Estimated by a model fitted to DFT

- monoclinic HfO2, Ag_Hf substitutional defect adjacent to Ag on the Hf sublattice: estimated HSE06 binding energy (Fermi level at the conduction band's bottom) -1.44 eV
- β-SiC, B on Si's site next to interstitial N: ML-HSE06 binding energy for all-neutral constituents 2.92 eV